Every entry in this file is a machine-learned estimate of what the listed functional would return, not a calculated or measured result. Some random noise has been added.

According to ML-predicted r²SCAN, the interface segregation energy (lowest-energy interface site minus semiconductor bulk site) for Sb at a site normally held by Ge located at the Ge(001)/SiO<sub>2</sub> boundary (remark: an idealized interface; a learned potential made the glass) equals -0.5 eV.
For the Ni_i defect at the junction of BaGe<sub>6</sub> (relaxed from COD 4341768) and Si(001) (remark: an idealized interface), the bulk-to-interface segregation energy at the ML-predicted r²SCAN level of theory is about -1.5 eV.
We consider Na at an interstitial site at the interface of SiGe(110) with an overlayer of PtGa<sub>2</sub> (remark: an idealized interface), for which the ML-predicted r²SCAN dopant segregation energy (best interface site relative to the semiconductor interior, negative if the interface is preferred) is -1.8 eV.
For a system consisting of the Be/Si(110) heterointerface hosting the Ni interstitial (remark: an idealized interface), the ML-predicted r²SCAN segregation energy is -1.4 eV.
In this work, the energy of segregation (dopant at the optimal interface site minus dopant in the semiconductor) for a single C atom replacing Si at the interface of Si(110) with an overlayer of Cr<sub>3</sub>Ga (remark: an idealized interface) at the ML-predicted r²SCAN level is -0.2 eV.
We report the ML-predicted r²SCAN segregation energy (minimum dopant energy over interface sites minus its energy within the semiconductor) for the Ag interstitial at the K (bcc)/Si(001) interface (remark: an idealized interface) as -2.4 eV.
Property: energy of segregation (dopant at the optimal interface site minus dopant in the semiconductor); system: the ScPd<sub>3</sub>/Si(111) heterointerface hosting the Cr interstitial (remark: an idealized interface); ML-predicted r²SCAN value: -1.2 eV.
If you need the interface segregation energy (lowest-energy interface site minus semiconductor bulk site) for substitutional Ge on the Si site at the Si(001) face beneath a layer of Ta<sub>0.7</sub>La<sub>0.3</sub>O<sub>2.2</sub> (remark: an idealized interface; a learned potential made the glass), ML-predicted r²SCAN gives 0.09 eV.
ML-predicted r²SCAN puts the segregation energy (final minus initial energy as the dopant leaves the semiconductor interior for the best interface site) for the IrSi/Si(110) interface with Zn on the Si sublattice (remark: an idealized interface) at -1.7 eV.
If you need the segregation energy per atom (most stable interface position minus a position inside the semiconductor) for interstitial Pt at the junction of Nb<sub>3</sub>Au and SiGe(001) (remark: an idealized interface), ML-predicted r²SCAN gives -2.1 eV.
For the segregation energy for interstitial Pd at the Si(001) face beneath a layer of HfIr<sub>3</sub> (remark: an idealized interface), the ML-predicted r²SCAN value is -3.00 eV.
The interfacial segregation energy (energy at the preferred interface site, taking the semiconductor interior as zero) for interstitial Cr where CaSi meets Ge(110) (remark: an idealized interface), according to ML-predicted r²SCAN, is -0.9 eV.
At the ML-predicted r²SCAN level, the minimum segregation energy (interface minus semiconductor interior, at the most favourable site) for Ir on Si(001) with a single Mn interstitial at the interface (remark: an idealized interface) is -1.9 eV.
Modelling a single P atom replacing Si at the junction of Ca (fcc) and SiGe(110) (remark: an idealized interface) with ML-predicted r²SCAN, one finds that the interfacial segregation energy is -1.20 eV.
Using ML-predicted r²SCAN, we find that the segregation energy for an interface between Cd (hcp) and Si(111) containing interstitial Ta (remark: an idealized interface) is about -0.9 eV.
Question: For PdSi on SiGe(110) with a single N atom replacing Si at the interface (remark: an idealized interface), what is the interface segregation energy (referenced to the dopant inside the semiconductor, negative if the best interface site attracts it) in ML-predicted r²SCAN? Answer: -2.9 eV.
Note that the ML-predicted r²SCAN interfacial dopant segregation energy for Al substituting for Ge at the interface of Ge(111) with an overlayer of C<sub>49</sub>-TiSi<sub>2</sub> (remark: an idealized interface) is -0.6 eV.
